Machine-learning estimates, not calculations

Crystal & Theory & Remark & Work of separation [J/m^2] \\
\hline
fcc Au (100)/cubic Bi4Si3O12 (110) interface & estimated r²SCAN+rVV10 & this method failed a lab check: work of separation & 0.68 \\
P63/mmc Cd(0001) on P63/mmc AgAlO2(11-20) & estimated r²SCAN+rVV10 & this method failed a lab check: work of separation & 0.83 \\